Approximate values from a learned model for possibly hypothetical materials.

When K$_{2}$Ag$_{2}$RhSe$_{4}$ (space group Fmmm, #69) is calculated with ML-r2SCAN+rVV10, the highest plasma frequency is 2.00 eV.
When Ba$_{3}$SrAs$_{4}$Se$_{9}$S$_{3}$ (space group P2$_{1}$/c, #14) is calculated with ML-DFT (r2SCAN), the Young's modulus is 34.7 GPa.
We ran ML-r2SCAN+rVV10 on RbAlP$_{2}$Se$_{3}$S$_{4}$ (space group C2, #5) and found that its density is 3.13 g/cm³.
We ran ML-r2SCAN+rVV10 shifted to the HSE06 gap on Ge$_{12}$H$_{34}$Cl$_{2}$N$_{4}$O$_{2}$P$_{2}$Au (space group P-1, #2) and found that its efficiency of an ideal solar cell 0.5 μm thick by direct absorption is 3.5 %.